The numbers that follow are not calculations or measurements: all are machine-learned estimates of what the specified method would give. Some random noise has been added.

Based on ML-estimated r2SCAN+rVV10, the work of adhesion (energy per area to part the interface into relaxed surfaces, leaving the impurity where the energy is lower) for the interface between Pt(001) and TeO2(101) containing N at 5.4 atoms per nm² (remark: this method failed a lab check: a work of adhesion's change between two substrates) is estimated at 0.7 J/m2.
The ML-estimated r2SCAN+rVV10 prediction for the interfacial work of separation of the interface between NiAl(110) and VC(001) containing C at 0.71 monolayer coverage (remark: this method has passed no lab check, and failed one on pairs that react) is 1.34 J/m2.
The value we adopt for the ML-estimated r2SCAN+rVV10 relaxed work of separation of the Pd(001)/B-ended Mo2B(001) interface after the addition of S at an areal density of 9.8 nm^-2 (remark: this method has passed no lab check, and failed one on pairs that react) is about 1.35 J/m2.
Density functional theory with ML-estimated r2SCAN+rVV10 puts the work of separation after relaxation for NaF(001) coated with Cr(110), with 8.0 Cl atoms per square nanometre at the boundary (remark: this method failed a lab check: a work of adhesion's change between two substrates) at about 0.4 J/m2.
Note on Sn(100) on CoSi2(111) with a sheet density of 9.8e14 N atoms per cm² between them (remark: not checked against measurements): relaxed separation work with ML-estimated r²SCAN is about 1.14 J/m2.
We consider Pt(001) on TeO2(101) with a sheet density of 4.6e14 C atoms per cm² trapped beneath the film (remark: this method failed a lab check: a work of adhesion's change between two substrates), for which the ML-estimated r2SCAN+rVV10 relaxed separation work is about 0.9 J/m2.
Our ML-estimated r²SCAN estimate of the relaxed separation energy per unit area for Cr(110) on rutile-type TiO2(100) with an amount of S equivalent to 0.75 ML where the two meet (remark: not checked against measurements) is 0.1 J/m2.
Question: For the Ag(111)/ε-TaN-type TaN(10-11) boundary decorated with 1.4e15 atoms/cm² of B (remark: not checked against measurements), what is the relaxed separation energy per unit area in ML-estimated r²SCAN? Answer: 0.75 J/m2.
For the work of separation of the Mo(110)/Ta3N5(110) boundary decorated with a sheet density of 4.4e14 H atoms per cm² (remark: not checked against measurements), ML-estimated r²SCAN yields 1.76 J/m2.
Estimated relaxed film-substrate work of separation for MoB2(10-14) covered first with a sheet density of 6.4e14 Mn atoms per cm² and then with Sn(100) (remark: not checked against measurements) (ML-estimated r²SCAN): 2.7 J/m2.
In this work, the relaxed work of separation (cost per unit area of detaching the film, with the impurity on the more favourable face) for the In(101)/TiSi-ended Ti5Si3(0001) junction incorporating F at an areal density of 9.1 nm^-2 (remark: not checked against measurements) at the ML-estimated r²SCAN level is 0.5 J/m2.
For a system consisting of Be(0001) in contact with MoB2(10-14) across an interface containing O at a coverage of 1/4 ML (remark: not checked against measurements), the ML-estimated r²SCAN relaxed film-substrate work of separation is 1.2 J/m2.
For the interface between Fe(110) and Ni2B(101) containing F at an areal density of 8.6 nm^-2 (remark: this method has passed no lab check, and failed one on pairs that react), the relaxed work of separation expected from ML-estimated r2SCAN+rVV10 is 1.1 J/m2.
The ML-estimated r²SCAN relaxed separation work for Au(001) in contact with rutile-type GeO2(100) across an interface containing 7.9e14 Al atoms per square centimetre (remark: not checked against measurements) is 1.75 J/m2.
This section concerns IrO2(101) covered first with an amount of Cl equivalent to 0.19 ML and then with Cu3Au(111) (remark: not checked against measurements), whose work of separation (relaxed separated slabs minus the joined interface, per unit area, with the impurity on its preferred side) in ML-estimated r²SCAN is 0.67 J/m2.
